Estimates, from a fitted model

# ML-estimated band gap [eV]; ML-estimated Debye θ [K]; ML-estimated formation enthalpy [eV/atom]; ML-estimated mean atomic volume [Å³/atom]; ML-estimated highest zone-centre phonon frequency [cm^-1]
Mn3Cd1.99Zn0.01O8 (manganese cadmium zinc oxide): 1.67, 430, -1.8, 11.24, 664
AlP0.12As0.88: 2.15, 401, -0.63, 22.4, 417
BiInTe5Zn2: 1.01, 175, -0.39, 31.5, 194
Zn0.03Ga0.99P0.97Se0.01: 2.28, 432, -0.52, 20.3, 376
Ba2CoAg2S0.1Se1.9O2: 1.48, 209, -1.5, 19.79, 422
In0.95Al0.05S: 1.92, 210, -0.72, 23.6, 357
FeP2IO7: 2.03, 367, -2.0, 14.24, 1178
Rh0.335Ir0.335S2 (rhodium iridium sulfide): 1.38, 410, -0.51, 16.50, 480
Cd4As2Cl3: 1.91, 177, -0.74, 25.6, 262
Ca2.95Ba0.05HfSi2O9: 6.59, 528, -3.5, 13.09, 1025
CeMo2O6 (cerium molybdenum oxide): 1.12, 428, -2.6, 12.71, 773
In2H4AuS2N3: 2.25, 233, -0.18, 14.65, 2537
SnZr0.73Mn0.27Se3: 0.80, 198, -1.0, 25.6, 248
orthorhombic NaNbAu2S4 (sodium niobium gold sulfide) (Ama2, no. 40): 2.10, 155, -0.67, 23.7, 432
MnCuTeO6: 1.43, 499, -1.3, 10.53, 746
Ca0.63Sn0.37S (calcium tin sulfide): 2.15, 315, -1.7, 24.1, 289
Sr2V4(TeO6)3 (C2/c): 2.57, 337, -2.2, 14.35, 940
Rb2PbCl5Br: 2.72, 135, -1.5, 30.8, 283
Pr2S2O: 2.73, 294, -3.0, 21.3, 420
BaCaCdP2: 1.67, 284, -1.1, 26.7, 276
Nd3MnAlS7 (neodymium manganese aluminum sulfide): 2.13, 292, -2.0, 21.7, 446
Na3AsSe2S2: 2.32, 204, -0.9, 24.1, 379
Al0.9Ga0.1Sb (aluminum gallium antimonide): 1.53, 290, -0.26, 28.9, 338
In0.995Se0.995B0.004Sc0.006: 1.30, 172, -0.60, 28.6, 272